RbTbS₂(0001) [R-3m] on top of SrBi₂O₄(100) [C2/m] by ML-r²SCAN+rVV10 (remark: this method failed a lab check) → work of interfacial separation 0.2 J/m²
TaAs(001) [I4₁md] on top of BaO(100) [Fm-3m] by ML-r²SCAN+rVV10 (remark: this method failed a lab check) → work of interfacial separation 1.7 J/m²
InSbS₃(001) [Pnma] on top of CdTe(110) [F-43m] by ML-r²SCAN+rVV10 (remark: this method failed a lab check) → work of interfacial separation 0.2 J/m²
Ti₅Al₂C₃(0001) [R-3m] on top of AgI(100) [F-43m] by ML-r²SCAN+rVV10 (remark: this method failed a lab check) → work of interfacial separation 2.4 J/m²
Pnma Cr3C2(001) on Fm-3m TiN(100) by ML-r²SCAN+rVV10 (remark: this method failed a lab check) → work of interfacial separation 3.0 J/m²
Fm-3m Ba2MgWO6(110) on P-4m2 AlGaAs2(100) [zincblende (110)] by ML-r²SCAN+rVV10 (remark: this method failed a lab check) → work of interfacial separation 1.1 J/m²
TiAl₃(001) [I4/mmm] on top of SrO(100) [Fm-3m] by ML-r²SCAN+rVV10 (remark: this method failed a lab check) → work of interfacial separation 1.1 J/m²
PrN(100) [Fm-3m] on top of GaSe(0001) [P-6m2] by ML-r²SCAN+rVV10 (remark: this method failed a lab check) → work of interfacial separation 0.4 J/m²
Al₆Ge₅(11-20) [R-3c] on top of MoS₂(0001) [R3m] by ML-r²SCAN+rVV10 (remark: this method failed a lab check) → work of interfacial separation 0.4 J/m²
BaTe(100) [Fm-3m] on top of Gd₂Ti₂O₇(100) [Fd-3m] by ML-r²SCAN+rVV10 (remark: this method failed a lab check) → work of interfacial separation 0.7 J/m²
LaRu₂(111) [Fd-3m] on top of Te(10-10) [P3₁21] by ML-r²SCAN+rVV10 (remark: this method failed a lab check) → work of interfacial separation 2.6 J/m²
AlGaN₂(100) [Pmc2₁] [wurtzite (11-20)] on top of ZnSnF₆(01-12) [R-3] by ML-r²SCAN+rVV10 (remark: this method failed a lab check) → work of interfacial separation 2.3 J/m²
R32 Ni3Se2(11-20) on P63/mmc Cr2AlC(0001) by ML-r²SCAN+rVV10 (remark: this method failed a lab check) → work of interfacial separation 3.5 J/m²
ScNi₂(100) [Fd-3m] on top of ZnAl₂Se₄(001) [I-4], lattice match 2 by ML-r²SCAN+rVV10 (remark: this method failed a lab check) → work of interfacial separation 2.1 J/m²
W(110) [Im-3m] on top of Bi₂O₂Se(103) [I4/mmm] by ML-r²SCAN+rVV10 (remark: this method failed a lab check) → work of interfacial separation 2.5 J/m²
La₂Pd₂O₅(110) [P4₂/m] on top of ZnSb₂(110) [I4₁22] by ML-r²SCAN+rVV10 (remark: this method failed a lab check) → work of interfacial separation 1.3 J/m²
Fm-3m NaCl(100) on P42/mnm ZnF2(110) by ML-r²SCAN+rVV10 (remark: this method failed a lab check) → work of interfacial separation 0.4 J/m²
CuBr(110) [F-43m] on top of Ru₅Si₃(010) [Pbam] by ML-r²SCAN+rVV10 (remark: this method failed a lab check) → work of interfacial separation 1.6 J/m²
SrBi₂Ta₂O₉(100) [Cmc2₁] on top of CuGaSe₂(110) [I-42d] by ML-r²SCAN+rVV10 (remark: this method failed a lab check) → work of interfacial separation 0.9 J/m²
NbO(100) [Pm-3m] on top of PbSe(111) [Fm-3m] by ML-r²SCAN+rVV10 (remark: this method failed a lab check) → work of interfacial separation 1.9 J/m²
Sn(100) [I4₁/amd] on top of GeO₂(10-11) [P3₁21] by ML-r²SCAN+rVV10 (remark: this method failed a lab check) → work of interfacial separation 1.2 J/m²
Fm-3m Li2Se(111) on P63/mmc Os(10-10) by ML-r²SCAN+rVV10 (remark: this method failed a lab check) → work of interfacial separation 1.5 J/m²
LaScO₃(100) [Pnma] on top of GaGeTe(0001) [R-3m] by ML-r²SCAN+rVV10 (remark: this method failed a lab check) → work of interfacial separation 0.3 J/m²
R-3m KHoS2(10-14) on Pm-3m BaZrO3(110), fit 2 by ML-r²SCAN+rVV10 (remark: this method failed a lab check) → work of interfacial separation 0.9 J/m²
Pnma Ni3B(010) on Fm-3m Rb2SnCl6(110) by ML-r²SCAN+rVV10 (remark: this method failed a lab check) → work of interfacial separation 1.3 J/m²
P4mm BaTiO3(100) on C2/m Al2O3(100) by ML-r²SCAN+rVV10 (remark: this method failed a lab check) → work of interfacial separation 2.0 J/m²
YI₃(0001) [R-3] on top of Cr₂O₃(0001) [R-3c] by ML-r²SCAN+rVV10 (remark: this method failed a lab check) → work of interfacial separation 0.3 J/m²
Fm-3m TaN(100) on I222 Ag2SrSnSe4(010), fit 2 by ML-r²SCAN+rVV10 (remark: this method failed a lab check) → work of interfacial separation 1.2 J/m²
ScSi(111) [Cmcm] on top of NaCl(100) [Fm-3m] by ML-r²SCAN+rVV10 (remark: this method failed a lab check) → work of interfacial separation 0.4 J/m²
Ti₅Te₄(110) [I4/m] on top of MgNb₂O₆(010) [Pbcn], lattice match 3 by ML-r²SCAN+rVV10 (remark: this method failed a lab check) → work of interfacial separation 0.9 J/m²
Pm-3m SrTiO3(110) on P6/mmm YbSi2(11-20) by ML-r²SCAN+rVV10 (remark: this method failed a lab check) → work of interfacial separation 1.4 J/m²
P42/nmc ZrO2(001) on I-42d CuAlSe2(103) by ML-r²SCAN+rVV10 (remark: this method failed a lab check) → work of interfacial separation 1.0 J/m²